Surrogate-model predictions

wurtzite GaN (P63mc), interstitial Be next to interstitial N; ML-HSE06; binding energy for (Be_i–N_i)^3+ from Be_i^2+ + N_i^+ (energy released on pairing) -0.85 eV
ZrO2 (P2_1/c, #14), Mo_i migration, monoclinic, triply positive; ML-estimated r2SCAN; migration barrier 2.48 eV
cubic diamond (C), F_i-Al_C associate; estimated HSE06; binding energy for (Al_C–F_i)^0 from Al_C^+ + F_i^- (energy released on pairing) 2.94 eV
HfO2 (Pca2_1, #29), Pd_i migration, polar orthorhombic, triply positive; ML-HSE06; migration barrier 2.8 eV
GaP (F-43m, #216), Hf_i migration, zinc-blende, singly positive; ML-estimated r2SCAN; migration barrier 1.98 eV
alpha-Al2O3, Zn_Al-Ca_Al associate; surrogate HSE06; binding energy for neutral pair from neutral constituents (energy released on pairing) 0.58 eV
diamond cubic Si (Fd-3m, #227), C_i-P_Si associate; ML-predicted HSE06 (remark: shallow levels aren't counted); charge-state transition level (0/-) under the CBM 0.25 eV
wurtzite AlN (P63mc), Ag on Al's site next to Y on Al's site; ML-estimated HSE06; binding energy for (Ag_Al–Y_Al)^0 from Ag_Al^0 + Y_Al^0 (energy released on pairing) 0.21 eV
zinc-blende InP (F-43m, #216), vanadium interstitial complexed with a Cr interstitial; estimated HSE06; binding energy for (Cr_i–vanadium_i)^0 from Cr_i^0 + vanadium_i^0 (energy released on pairing) 0.8 eV
InGaZnO4 (P2/m, #10), W_Zn-Sc_Ga associate, alloy in an ordered configuration; ML-predicted HSE06 (remark: shallow levels aren't counted); charge-state transition level (3+/2+) referenced to the VBM 2.07 eV
2H-WSe2, Fe_i-Ti_W associate; surrogate HSE06 (remark: shallow levels aren't counted); charge-state transition level (+/0) referenced to the VBM 0.13 eV
ZnTe (F-43m, #216), P_Te-Mo_Zn associate; ML-estimated HSE06 (remark: shallow levels aren't counted); charge-state transition level (0/-) referenced to the VBM 1.04 eV
4H-SiC, Pd_C-Mg_Si associate; ML-HSE06; binding energy for (Mg_Si–Pd_C)^2- from Mg_Si^2- + Pd_C^0 (energy released on pairing) 0.85 eV
Si2N2O (Cmc2_1, #36), Sc_i migration, orthorhombic, triply positive; ML-predicted r2SCAN; migration barrier 1.02 eV
α-Ge, Na_i-S_Ge associate; ML-estimated HSE06; binding energy for (S_Ge–Na_i)^- from S_Ge^0 + Na_i^+ + 2 e⁻ (energy released on pairing) 0.68 eV
wurtzite ZnO (P6_3mc, #186), Ti_Zn-Cl_O associate; ML-HSE06 (remark: shallow levels aren't counted); charge-state transition level (3+/2+) under the CBM 0.75 eV
zinc-blende ZnSe (F-43m), In on Zn's site next to Sn on Zn's site; estimated HSE06; binding energy for neutral pair from neutral constituents (energy released on pairing) 0.17 eV
alpha-quartz SiO2 (P3221), Se on O's site next to Zr on Si's site; surrogate HSE06 (remark: shallow levels aren't counted); charge-state transition level (2+/+) referenced to the VBM 1.37 eV
zinc-blende GaAs (F-43m, #216), Y_Ga-As_Ga associate; ML-HSE06; binding energy for p-type limit, EF = Ev (energy released on pairing) 0.1 eV
beta-Ga2O3 (C2/m), Ca on Ga's site next to Nb on Ga's site; surrogate HSE06; binding energy for (Ca_Ga–Nb_Ga)^- from Ca_Ga^- + Nb_Ga^0 (energy released on pairing) 0.12 eV
BN (P63/mmc), Pt migration by the interstitial mechanism, hexagonal, charge +2; estimated r2SCAN; migration barrier 0.57 eV
c-In2O3, v_In-Zn_In associate; surrogate HSE06; binding energy for (Zn_In–v_In)^0 from Zn_In^- + v_In^+ (energy released on pairing) 1.27 eV
beta-Si3N4 (P6_3/m, #176), O_i-Nb_Si associate; ML-predicted HSE06; binding energy for (Nb_Si–O_i)^3- from Nb_Si^- + O_i^2- (energy released on pairing) 0.11 eV